Surrogate-model predictions for materials that may not exist (not simulated directly).

[ML-HSE] ZnGaPS (R3m), point defect P(S) (remark: further charges may be stable): (0/−) defect level above the top of the valence band = 0.2 eV
[ML-HSE] Ca(IBN)2 (C2/c), point defect N(I) (remark: further charges may be stable): (0/−) defect level above the top of the valence band = 1.7 eV
[ML-r2SCAN with HSE06 band edges] MgSeO4 (Cmcm), point defect Li(Mg) (remark: further charges may be stable): (0/−) defect level above the top of the valence band = 1.6 eV
[ML-DD-RSH-CAM] K6Si2O7 (P2_1/c), point defect C(O) (remark: further charges may be stable): (0/−) defect level above the top of the valence band = 5.7 eV
[ML-r2SCAN with HSE06 band edges] Cu2ZnGeSe4 (I-42m), point defect Vac(Zn) (remark: further charges may be stable): (0/−) defect level above the top of the valence band = 0.0 eV
[ML-r2SCAN with HSE06 band edges] SiC (R3m), point defect B(C) (remark: further charges may be stable): (0/−) defect level above the top of the valence band = 0.9 eV
[ML-HSE] Ba5Sb4 (Cmce), point defect Au(Sb) (remark: further charges may be stable): (0/−) defect level above the top of the valence band = 0.4 eV
[ML-r2SCAN with HSE06 band edges] Ga3AlO6 (C2/m), point defect N(O) (remark: further charges may be stable): (0/−) defect level above the top of the valence band = 2.6 eV
[ML-HSE] Ag2HgSiS4 (Pmn2_1), point defect Vac(Ag) (remark: further charges may be stable): (0/−) defect level above the top of the valence band = 0.1 eV
[ML-DD-RSH-CAM] Mg2SiO4 (Cmc21), Cu on Mg's site (remark: further charges may be stable): (0/−) defect level above the top of the valence band = 5.2 eV
[ML-r2SCAN with HSE06 band edges] HSnO(PO4) (C2/c), point defect Cu(P) (remark: further charges may be stable): (0/−) defect level above the top of the valence band = 2.2 eV
[ML-HSE] BaAgLaS3 (P2_1/m), point defect Ag(Ba) (remark: further charges may be stable): (0/−) defect level above the top of the valence band = 0.2 eV
[ML-HSE] LiZn₂BO₄ (#31), boron-on-zinc antisite (remark: further charges may be stable): (0/−) defect level above the top of the valence band = 4.8 eV
[ML-r2SCAN with HSE06 band edges] Na5OsO6 (C2/m), point defect O(Na) (remark: further charges may be stable): (0/−) defect level above the top of the valence band = 1.3 eV
[ML-HSE] KNaTe (Pnma), point defect N(Te) (remark: further charges may be stable): (0/−) defect level above the top of the valence band = 2.3 eV
[ML-r2SCAN with HSE06 band edges] Be2AlGaF10 (Pmmm), point defect F(i) (remark: further charges may be stable): (0/−) defect level above the top of the valence band = 3.3 eV